Machine-learning estimates (not simulated directly):

When C$_{30}$H$_{22}$Cl$_{2}$N$_{2}$O$_{4}$Te (P-1) is calculated with ML-HSE, the predicted band gap is 3.05 eV.
When Zr$_{2}$InSb$_{2}$ (P4/mbm) is calculated with ML-r²SCAN, the ΔH$_{f}$ is -0.54 eV per atom.
We ran ML-r²SCAN+rVV10 on Sb(0001) on RuO2(110) (rutile structure) (remark: this method failed a lab check) and found that its ideal work of separation is 1.21 J/m^2.
When the KTaO$_{3}$/NaSbO$_{3}$ heterojunction on a (001) KTaO$_{3}$ substrate is calculated with an ML model of a dielectric-dependent hybrid + SOC (remark: this method failed a lab check), the CBO (NaSbO$_{3}$ relative to KTaO$_{3}$) is -1.36 eV.
When La$_{15}$CoS$_{6}$N$_{3}$O$_{21}$ (R-3m) is calculated with ML-HSE, the high-frequency dielectric constant is 4.55.
We ran ML-r²SCAN on amorphous Te48Lu33Ta19 oxide (remark: a learned potential made the glass) and found that its zero-frequency dielectric constant is 16.3.
When Na$_{3}$Ca$_{2}$PaS$_{6}$ (C2/m) is calculated with ML-r²SCAN, the ΔH$_{f}$ is -1.97 eV per atom.
We ran ML-r²SCAN+U on TaV$_{3}$S$_{10}$ (Pc) and found that its modulus of rigidity is 23.1 GPa.
When an In vacancy defect ($\mathrm{v_{In}}$) in AgIn$_{2}$PS$_{2}$ (I-4m2) (optimal growth conditions for forming the defect) is calculated with ML-r²SCAN with HSE06 band edges (remark: further charges may be stable), the defect formation energy at mid-gap is 3.09 eV.
When GaRhS$_{3}$ (Pnma) is calculated with ML-r²SCAN, the compression modulus is 40.9 GPa.
When amorphous Ga$_{15}$Se$_{50}$Te$_{35}$ is calculated with ML-r²SCAN+rVV10 (remark: a learned potential made the glass), the formation energy E$_{f}$ is -0.15 eV per atom.
We ran ML-r²SCAN+rVV10 on cubic SrTiO$_{3}$(110) covered by tetragonal CaHCl(001) (remark: this method failed a lab check) and found that its ideal work of separation is 0.51 J/m^2.
When amorphous La$_{0.66}$Nb$_{0.27}$Hf$_{0.07}$O$_{1.805}$ is calculated with ML-r²SCAN with HSE06's shift (remark: a learned potential made the glass; this method failed a lab check), the predicted optical band gap E$_{g}$ from the Tauc plot is 4.70 eV.
When the In$_{0.375}$Al$_{0.625}$As$_{0.5625}$Sb$_{0.4375}$/CdTe heterojunction on a (001) MgS$_{0.1875}$Te$_{0.8125}$ substrate is calculated with ML-HSE06 + SOC (remark: this method failed a lab check), the CBO (CdTe relative to In$_{0.375}$Al$_{0.625}$As$_{0.5625}$Sb$_{0.4375}$) is 0.09 eV.
When a neutral S vacancy defect ($\mathrm{v_{S}}$) in Cu$_{2}$CdSnSe$_{2}$S$_{2}$ (P312) (S-rich conditions) is calculated with ML-r²SCAN+rVV10, the defect formation energy is 1.82 eV.
We ran ML-r²SCAN+rVV10 on amorphous B$_{0.49}$Si$_{0.36}$Al$_{0.15}$O$_{1.68}$ (remark: a learned potential made the glass) and found that its Young modulus is 45.1 GPa.